Estimated by a model fitted to DFT

formula, symmetry, system, theory, migration barrier [eV]
SiC, F-43m, "N migration by the vacancy mechanism, 3C, on C's site, paired with a vacancy of C, charge 0", ML-estimated HSE06, 3.88
zircon-type ZrSiO₄, I4₁/amd, "migration of the Cu interstitial, net charge 0", estimated r²SCAN, 0.15
bcc niobium metal, Im3̄m, vacancy-mediated Pt diffusion on the Nb sublattice, estimated r²SCAN, 1.45
wurtzite beryllia, P6₃mc, "vacancy-mediated Br diffusion on the O sublattice, singly negative", ML-r²SCAN, 5.57